Surrogate-model predictions

With ML-predicted hybrid DFT (HSE06), we obtain for the Si-F pair (Si_Hf–F_i) in ferroelectric orthorhombic HfO2 (remark: shallow levels aren't counted) a transition level above valence band (+2/+1) of 0.5 eV.
Calculations on the N-Fe pair (N_Si–Fe_i) in Si with estimated hybrid DFT (HSE06) yield a binding energy (positive if they attract) (between neutral defects) of 1.31 eV.
With surrogate hybrid DFT (HSE06), we obtain for the Ti-Mn pair (Ti_Si–Mn_i) in 4H-SiC a binding energy (positive if they attract) (Ti_Si(0) + Mn_i(+3) → Ti_Si–Mn_i(+3)) of 0.66 eV.